# ML estimates for materials that may not exist (not simulated directly)

junction between InxAl1−xSb (x = 0.375) and InxAl1−xSb (x = 0.875), strained to InSb (001) by ML-HSE06 + spin-orbit coupling (remark: this method failed a lab check) → conduction band offset ΔEc (positive if lower in In0.375Al0.625Sb) -0.5 eV